Calculated results with some random noise added

hexagonal La2O3 in P-3m1, Al on La's site next to Y on La's site by approximate HSE06 => transition level above valence band (0/-1) 5.32 eV
ZB AsGa, complex formed by a gallium-on-arsenic antisite defect and a copper atom occupying a gallium lattice site by approximate HSE06 (remark: Cu_Ga–Ga_As can rearrange into a lower defect) => transition level above valence band (-1/-2) 0.28 eV